Estimates, from a fitted model

# ML-estimated polycrystalline Young's modulus [GPa]; ML-estimated formation enthalpy [eV atom⁻¹]; ML-estimated shear modulus [GPa]; ML-estimated thermal conductivity [W/(cm K)]
cubic Tm$_{0.98}$Tb$_{0.02}$ [Fm$\bar{3}$m], 70, -0.08, 29.0, 0.110
Co$_{0.92}$Mg$_{0.08}$Nb$_2$O$_6$, 190, -2.6, 71, 0.0234
Li12C7, 77, -0.10, 32.6, 0.137
N4SnTiZr4, 280, -1.6, 110, 0.141
VAlCu$_2$, 150, -0.11, 58, 0.226
Ta0.95V0.05C, 513, -0.72, 220, 0.375
YSi2C2, 220, -0.48, 90, 0.300
Ta0.1V0.9C, 460, -0.56, 206, 0.264
LaB$_2$, 240, -0.55, 101, 0.301
Ni0.17Cu0.83, 150, -0.01, 55, 1.99
orthorhombic Zr$_4$CoN$_6$ [Pnnm], 290, -1.5, 110, 0.061
Y$_{0.94}$La$_{0.06}$, 59, -0.07, 23.6, 0.109
Ag0.93Ge0.07, 80, 0.02, 27.8, 0.79
Ga$_6$As, 80, -0.09, 33.3, 0.170
TiPt2, 240, -0.8, 91, 0.228
V$_2$GaN, 240, -0.79, 98, 0.206